Output of a DFT surrogate for known or invented materials (not first-principles results).

ML-r²SCAN run on amorphous Fe51Zn37Sn12 oxide (remark: a learned potential made the glass) finished: static dielectric constant = 14.4
ML-r²SCAN run on (010) N₂₀V₁₀Y₉ surface in #2 finished: surface energy = 1.34 J/m²
ML-r2SCAN and r2SCAN+rVV10 run on Sr5Sn2P6 in Pbam finished: electronic permittivity = 8.5
ML-r²SCAN run on Bi₂Tl in #191 finished: shear modulus = 8.9 GPa
ML-r2SCAN+rVV10 run on amorphous Si14Ge8Se55S23 (remark: a learned potential made the glass) finished: density = 3.31 g/cm³
ML-HSE06 + spin-orbit coupling run on interface of InAs with GaAs₀.₈₇₅P₀.₁₂₅ on Al₀.₆₈₇₅Ga₀.₃₁₂₅P(001) (remark: this method failed a lab check) finished: hole barrier from the first layer into the second = 0.45 eV
ML-r2SCAN+rVV10 run on HfSe₂ monolayer/Ni(110) finished: unrelaxed work of separation = 1.41 J/m²
ML-r²SCAN run on CuSSe₂SrY in #63 finished: mean electron mass = 0.59 electron masses
ML-r²SCAN run on F₈Pd₂Y in #12 finished: bulk modulus = 45.1 GPa
ML-r2SCAN+rVV10 with HSE06 band edges run on RuP₂(010)/BaAu₂P₄(011) heterointerface finished: valence offset (film less substrate) = -0.83 eV
ML-BEEF-vdW, on RPBE's structures run on (011) Ni₂Pt surface in #29 finished: adsorption energy of CO by BEEF-vdW = -1.55 eV
ML-r²SCAN run on H₄I₂KN in #2 finished: predicted band gap = 4.24 eV
ML-r²SCAN run on Be₄O₃Se in #115 finished: mean electron mass = 0.49 electron masses
ML-r2SCAN+rVV10 run on PtSe₂ monolayer/PdTe₂ finished: unrelaxed work of separation = 0.31 J/m²
ML-r²SCAN run on C7H6Cl3NO in P212121 finished: mean linear thermal expansion at 300 K = 24.7 ppm/K
ML-r²SCAN run on Mo₅N₂₈Sc₁₂Y₆Zn₂ in #12 finished: energy of formation = -1.52 eV per atom
ML-r²SCAN run on AlBaInPd₂ in #129 finished: predicted band gap = 0.00 eV
ML-r²SCAN run on Ag3In on ZnTe(110) finished: interface energy = 0.57 J/m²
ML-r²SCAN run on MoNi2Au in P4/mmm, (116) surface finished: work function = 4.76 eV
ML-r2SCAN+rVV10 run on Al₂STe₂ in #9 finished: energy of formation = -0.73 eV per atom
ML-r²SCAN run on Ir₂Nd₂O₇ in #36 finished: shear modulus = 71 GPa
ML-HSE06 run on CrHfTiO7 in R-3m finished: predicted band gap = 3.10 eV
ML-r2SCAN+rVV10 run on AuCa₆Tl₂ in #189 finished: bulk modulus = 32.9 GPa
ML-r2SCAN+rVV10 with HSE06 band edges run on SiS₂(010) covered by TaC(100) (remark: this method failed a lab check) finished: electron barrier = 0.47 eV
ML-r2SCAN on a learned potential's paths run on MgO₃Ti in #11, interstitial Mg (Mgᵢ) diffusion, ion charge: 2, path: the easiest finished: migration barrier = 1.02 eV
ML-r²SCAN run on crystalline TaZrN2 on amorphous HfSiO4 with 4.5 O/nm² between them (remark: a learned potential made the glass) finished: unrelaxed work of separation = 3.29 J/m²
ML-r2SCAN, quasi-harmonic to first order run on PdTiZr in #189 finished: mean linear thermal expansion at 300 K by r2SCAN = 9.1 10⁻⁶/K
ML-r2SCAN+rVV10 run on Cl₆CsInLi₂ in #146 finished: hole mass = 8.2 m_e
ML-r2SCAN+rVV10 with HSE06 band edges run on CaO(100)/Li₃NbO₄(100) heterointerface finished: valence offset (film less substrate) = 1.07 eV
an ML model of a dielectric-dependent hybrid + spin-orbit coupling run on interface of KTaO₃ with PbSnO₃ on SrSnO₃(001) (remark: this method failed a lab check) finished: hole barrier from the first layer into the second = -0.53 eV
ML-r²SCAN run on NaC₂O₃N₂H₃ in #11 finished: bulk modulus = 31.2 GPa
ML-r²SCAN run on Ba2YAsO6 in Fm-3m finished: shear modulus = 92 GPa